# Output of a DFT surrogate for known or invented materials (not first-principles results)

Formula & Space group & Method & CBM effective mass [m_0] \\
\hline
LuScO2I2 & C2/m & ML-r²SCAN+rVV10 & 2.33 \\
Sr2SnO4 & I4/mmm & ML-r²SCAN & 0.38 \\
Mg$_{2}$MnAsTe$_{2}$S$_{2}$ & C2, monoclinic & ML-r²SCAN & 0.98 \\
PrCrSe$_{3}$ & Pnma, orthorhombic & ML-r²SCAN & 0.55 \\